Estimated by a model fitted to DFT

At the surrogate HSE06 hybrid DFT level, S hopping between interstitial positions in monoclinic hafnium dioxide (neutral charge state) shows a migration barrier of 1.81 eV.
According to ML-predicted HSE06 hybrid DFT, a pair made of an Al dopant on a Ga site and Zn on the In site in indium gallium zinc oxide (space group P2/m) (an ordered alloy) has an E_b (positive if bound) for E_F at the VBM of 0.04 eV.
At the ML-estimated r2SCAN meta-GGA level, the Nb–vacancy pair moving on the C sublattice in rock-salt tantalum(IV) carbide shows a migration barrier of 4.58 eV.
At the surrogate HSE06 hybrid DFT level, a pair made of a Si dopant on a Ga site and the vanadium interstitial in α-gallium mononitride shows an E_b (positive if bound) for (Si_Ga–vanadium_i)⁺¹ from Si_Ga⁺¹ + vanadium_i⁰ of 0.24 eV.
At the surrogate HSE06 hybrid DFT level, Sr on Si's site next to interstitial Mn in 4H-SiC (space group P63mc) (remark: shallow levels aren't counted) shows a (+1/0) level relative to the valence band maximum of 1.16 eV.
At the ML-predicted HSE06 hybrid DFT level, a pair made of a Ga dopant on a Zn site and a Si dopant on a Zn site in zinc-blende ZnS (space group F-43m) shows an E_b (positive if bound) for (Ga_Zn–Si_Zn)⁺³ from Ga_Zn⁺¹ + Si_Zn⁺² of -0.71 eV.
According to estimated HSE06 hybrid DFT, a pair made of an As dopant on a Zr site and an Y dopant on a Zr site in baddeleyite (zirconium oxide) (remark: shallow levels aren't counted) has a (-2/-4) level relative to the valence band maximum of 4.79 eV.
At the estimated HSE06 hybrid DFT level, a pair made of the Cu interstitial and the H interstitial in alpha-aluminium oxide (space group R-3c) (remark: shallow levels aren't counted) shows a (+3/+2) level relative to the valence band maximum of 2.17 eV.
At the ML-predicted HSE06 hybrid DFT level, a pair made of an As dopant on an O site and the Fe interstitial in α-quartz silicon(IV) oxide (space group P3221) shows an E_b (positive if bound) for neutral defects of 2.51 eV.
According to ML-predicted HSE06 hybrid DFT, C on O's site next to Ge on Mg's site in MgO (space group Fm-3m) has an E_b (positive if bound) for (C_O–Ge_Mg)⁺⁴ from C_O⁺² + Ge_Mg⁺² of 0 eV.
At the ML-estimated r2SCAN meta-GGA level, the Lu–vacancy pair moving on the Nb sublattice in bcc columbium shows a migration barrier of 1.12 eV.
At the estimated HSE06 hybrid DFT level, a pair made of a substitutional As atom and the Be interstitial in diamond-cubic germanium (space group Fd-3m) shows an E_b (positive if bound) for (As_Ge–Be_i)⁺¹ from As_Ge⁺¹ + Be_i⁰ of 0.42 eV.
According to estimated HSE06 hybrid DFT, a pair made of a Si dopant on a W site and a Te dopant on a S site in 2H-tungsten(IV) sulfide (space group P63/mmc) has an E_b (positive if bound) for (Si_W–Te_S)⁻¹ from Si_W⁻¹ + Te_S⁰ of 0.27 eV.
At the ML-estimated HSE06 hybrid DFT level, a pair made of an As dopant on an O site and an O interstitial in cubic indium sesquioxide shows an E_b (positive if bound) for neutral defects of 1.74 eV.
At the ML-estimated HSE06 hybrid DFT level, a pair made of a F dopant on an O site and the N interstitial in anatase titanium(IV) oxide (space group I41/amd) shows an E_b (positive if bound) for (F_O–N_i)⁺⁶ from F_O⁺¹ + N_i⁺⁵ of -0.69 eV.
At the ML-HSE06 hybrid DFT level, a pair made of a substitutional B atom and the Fe interstitial in carbon (space group Fd-3m) (remark: shallow levels aren't counted) shows a (0/-1) level's depth below the conduction band minimum of 0.47 eV.